At the ML-r2SCAN+rVV10 level, BiP$_{5}$ in P2$_{1}$/m shows a shear modulus of 28.3 GPa.
According to ML-r2SCAN on a learned potential's paths, V$_{O}$ migration in CdGaBO$_{4}$ in I-4 (ion charge: -2, path: the easiest) has a migration energy barrier of 1.10 eV.
According to ML-r²SCAN, Ti3NbPd2 in P4/mmm has an ω$_{p}$ of 3.97 eV.
At the ML-r²SCAN level, the neutral rhodium vacancy (VRh) in Mg$_{15}$Rh in P-6m2 (Rh-rich) shows a formation energy of 2.26 eV.